Estimates, from a fitted model

Columns: ML-estimated thermal conductivity k [W/(m K)]; ML-estimated formation enthalpy [eV per atom]; ML-estimated Debye temperature [K]; ML-estimated coefficient of thermal expansion [10⁻⁶/K]; ML-estimated T_m [K]
ZnSiSb2, 12.8, -0.06, 280, 6.6, 944
InGe2HO6, 5.4, -1.81, 417, 7.2, 1351
KFe(WO4)2, 2.60, -2.12, 271, 10, 1332
GdO3Tm, 2.39, -3.87, 400, 9, 2514
Ta2Cu2O7, 3.17, -2.26, 404, 6.4, 1896
BiAsSe3, 0.62, -0.21, 179, 17, 830
Ag2CdZrSe4, 0.50, -0.72, 162, 11, 1160
HgSiO3, 3.45, -2.03, 299, 11, 1056
Zr0.75Ti0.25CoSb, 11.7, -0.75, 393, 9, 1848
Ge0.931Si0.049Hf0.005Se, 1.26, -0.28, 217, 14, 843
PdBiSCl2, 0.93, -0.69, 177, 17, 793
Mg0.4Cd0.6S, 4.35, -1.12, 251, 4.4, 1542
RbSm(WO4)2 (C2/c, No. 15), 2.53, -2.70, 305, 11, 1561
CrSe3, 2.48, -0.49, 228, 14, 997
AgCrTe2, 0.64, -0.32, 143, 11, 1119
TlNa9Te5 (R-3c), 0.99, -0.96, 187, 30, 1068